Estimates, from a fitted model

For each compound: ML-estimated electrical resistivity [μΩ-cm]; ML-estimated melting point [K]
TmRh₂B₂C, 55, 1976